Estimated by a model fitted to DFT

According to ML-HSE06, a single Be interstitial paired with substitutional In on the Hf site at nearest-neighbour distance in monoclinic HfO2 (remark: shallow levels aren't counted) has a -2/-3 level relative to the VBM of 5.63 eV. At the ML-HSE06 level, interstitial Be next to interstitial Cr in wurtzite ZnO (remark: shallow levels aren't counted) shows a +5/+4 level, VBM-referenced of 0.02 eV. According to ML-estimated HSE06, the Re_Zr-Cu_i pair in monoclinic ZrO2 (remark: shallow levels aren't counted) has a -2/-3 level, VBM-referenced of 5.04 eV. According to ML-estimated HSE06, the As_Ga-Te_O complex in β-Ga2O3 (remark: shallow levels aren't counted) has a transition level above valence band (+4/+2) of 0.9 eV.